formula; functional; remark; mass density ρ_m [g/cc]
FeWCoB glass (atomic ratio Fe:W:Co:B = 53:14:12:21); ML-r2SCAN; a learned potential made the glass; 9.83